Estimates from a network trained on simulations (not calculations).

Formula  Method  Remark  Electron barrier [eV]
NiSb(0001) (P6_3/mmc) contact to GaGeTe(0001) (R-3m)  ML-r2SCAN+rVV10 with HSE06 band edges  this method failed a lab check  0.39
CuMnAs(100) (P4/nmm) contact to BaO2(001) (I4/mmm)  ML-r2SCAN+rVV10 with HSE06 band edges  this method failed a lab check  2.20
NiSb2(010) (Pnnm) contact to FeP2(001) (Pnnm)  ML-r2SCAN+rVV10 with HSE06 band edges  this method failed a lab check  0.80
I41md TaP(001) on I-42d CdGeAs2(100)  ML-r2SCAN+rVV10 with HSE06 band edges  this method failed a lab check  0.20
NiGe(001) (Pnma) contact to Ag2SiS3(001) (P2_1/c)  ML-r2SCAN+rVV10 with HSE06 band edges  this method failed a lab check  1.06
TiN(100) (Fm-3m) contact to KTbS2(10-14) (R-3m)  ML-r2SCAN+rVV10 with HSE06 band edges  this method failed a lab check; 4f levels left out  0.52
TaRu(101) (P4/mmm) contact to Ag2ZnSiS4(010) (Pc)  ML-r2SCAN+rVV10 with HSE06 band edges  this method failed a lab check  1.04
MoTe2(001) (P2_1/m) contact to TiNiSn(100) (F-43m)  ML-r2SCAN+rVV10 with HSE06 band edges  this method failed a lab check  0.09